Surrogate-model predictions

- tetragonal TaNi$_{2}$(112)/tetragonal BaWO$_{4}$(001): ML-r2SCAN+rVV10 (remark: this method failed a lab check: work of separation) interfacial work of separation 1.22 J/m²
- rhombohedral BaSiF$_{6}$(11$\bar{2}$0)/rhombohedral BaGeF$_{6}$(11$\bar{2}$0): ML-r2SCAN+rVV10 interfacial work of separation 0.79 J/m²
- trigonal Ta$_{2}$C(01$\bar{1}$1)/orthorhombic OsP$_{2}$(001): ML-r2SCAN+rVV10 (remark: this method failed a lab check: work of separation) interfacial work of separation 3.47 J/m²
- hexagonal CrSi$_{2}$(10$\bar{1}$0)/cubic FeSi(110): ML-r2SCAN+rVV10 interfacial work of separation 4.43 J/m²
- F-43m ScPtSb(110) on P4/nmm BaHCl(001): ML-r2SCAN+rVV10 interfacial work of separation 0.58 J/m²
- hexagonal NiSb(0001)/tetragonal TaO$_{2}$(100): ML-r2SCAN+rVV10 interfacial work of separation 1.59 J/m²
- tetragonal Pt$_{3}$Ge(101)/rhombohedral ZnSnF$_{6}$(01$\bar{1}$2): ML-r2SCAN+rVV10 (remark: this method failed a lab check: work of separation) interfacial work of separation 0.5 J/m²
- hexagonal Hf$_{2}$S(0001)/cubic KI(100): ML-r2SCAN+rVV10 (remark: this method failed a lab check: work of separation) interfacial work of separation 0.51 J/m²
- tetragonal Sr$_{3}$Ti$_{2}$O$_{7}$(001)/cubic SrSe(100): ML-r2SCAN+rVV10 interfacial work of separation 0.49 J/m²
- cubic Nb$_{3}$Sn(100)/cubic InAs(100): ML-r2SCAN+rVV10 (remark: this method failed a lab check: work of separation) interfacial work of separation 2.49 J/m²
- tetragonal In(001)/cubic Ti$_{3}$AlC(110): ML-r2SCAN+rVV10 interfacial work of separation 3.12 J/m²
- hexagonal Hf$_{5}$Ge$_{3}$(10$\bar{1}$0)/cubic LiBr(110): ML-r2SCAN+rVV10 (remark: this method failed a lab check: work of separation) interfacial work of separation 0.93 J/m²
- hexagonal Re(0001)/cubic C(110): ML-r2SCAN+rVV10 (remark: this method failed a lab check: work of separation) interfacial work of separation 5.19 J/m²
- cubic MgAl$_{2}$O$_{4}$(111)/orthorhombic K$_{2}$SO$_{4}$(100): ML-r2SCAN+rVV10 interfacial work of separation 1.59 J/m²
- P63/mcm Hf5Ge3(10-11) on P63/mcm Zr5Si3(10-11): ML-r2SCAN+rVV10 interfacial work of separation 3.61 J/m²
- orthorhombic BaAg$_{2}$(011)/tetragonal CuGaSe$_{2}$(101): ML-r2SCAN+rVV10 (remark: this method failed a lab check: work of separation) interfacial work of separation 1.24 J/m²
- orthorhombic TiGe$_{2}$(010)/cubic PdCu$_{3}$(100): ML-r2SCAN+rVV10 interfacial work of separation 3.1 J/m²
- orthorhombic NiSb$_{2}$(010)/monoclinic Cu$_{2}$SnS$_{3}$(010): ML-r2SCAN+rVV10 (remark: this method failed a lab check: work of separation) interfacial work of separation 1.21 J/m²
- cubic Ni(111)/rhombohedral InF$_{3}$(01$\bar{1}$2): ML-r2SCAN+rVV10 (remark: this method failed a lab check: work of separation) interfacial work of separation 0.97 J/m²
- orthorhombic Cr$_{3}$C(011)/cubic LaMg$_{3}$(100): ML-r2SCAN+rVV10 interfacial work of separation 3.05 J/m²
- Pm-3m Ba3SnO(110) on Pm-3m SrMnO3(100): ML-r2SCAN+rVV10 (remark: this method failed a lab check: work of separation) interfacial work of separation 2 J/m²
- hexagonal ThNi$_{2}$(10$\bar{1}$0)/tetragonal Ba$_{2}$PbO$_{4}$(110): ML-r2SCAN+rVV10 (remark: this method failed a lab check: work of separation) interfacial work of separation 3.12 J/m²
- orthorhombic Zn$_{2}$SnO$_{4}$(101) [spinel (111)]/hexagonal AlN(0001)B: ML-r2SCAN+rVV10 interfacial work of separation 3.1 J/m²
- P63/mmc Pt2Si3(0001) on R-3c CaCO3(0001): ML-r2SCAN+rVV10 (remark: this method failed a lab check: work of separation) interfacial work of separation 0.84 J/m²
- tetragonal Ti$_{5}$Te$_{4}$(100)/orthorhombic YAlO$_{3}$(100): ML-r2SCAN+rVV10 (remark: this method failed a lab check: work of separation) interfacial work of separation 0.91 J/m²
- N-terminated antiperovskite-type Ti$_{3}$AlN(001)–Au(001) interface: ML-r2SCAN+rVV10 (remark: this method has passed no lab check, and failed one on pairs that react) interfacial work of separation 2.7 J/m²
- cubic SrTl(110)/tetragonal Sn(100): ML-r2SCAN+rVV10 interfacial work of separation 1.32 J/m²
- P-421c Pd4Se(001) on P63/mmc Mg(0001): ML-r2SCAN+rVV10 interfacial work of separation 3.35 J/m²
- P63/mmc Tm(0001) on Pm-3m ZrIr3(111): ML-r2SCAN+rVV10 interfacial work of separation 4.17 J/m²
- berlinite-type AlPO$_{4}$(10$\bar{1}$2)–Ti(0001) interface: ML-r2SCAN+rVV10 (remark: this method failed a lab check: a work of adhesion's change between two substrates) interfacial work of separation 2.38 J/m²
- orthorhombic CrB(111)/cubic Al(111): ML-r2SCAN+rVV10 interfacial work of separation 3.15 J/m²
- tetragonal Cr$_{5}$B$_{3}$(112)/rhombohedral KSmS$_{2}$(10$\bar{1}$4): ML-r2SCAN+rVV10 (remark: this method failed a lab check: work of separation) interfacial work of separation 1.72 J/m²